Estimated by a model fitted to DFT

When diffusion of the Si_Ga-V_Ga complex in zinc-blende GaSb in F-43m (+2 charge state) is calculated with ML-estimated r²SCAN, the migration barrier is 1.88 eV.
We ran estimated r²SCAN on Ta hopping between interstitial positions in zinc-blende AsGa in F-43m (+1 charge state) and found that its migration barrier is 1.63 eV.
We ran ML-predicted r²SCAN on diffusion of the Cl_O-V_O complex in θ-Al2O3 in C2/m (-1 charge state) and found that its migration barrier is 4.56 eV.
We ran ML-estimated HSE on Co hopping between interstitial positions in bixbyite O3Y2 in Ia-3 (+3 charge state) and found that its migration barrier is 1.57 eV.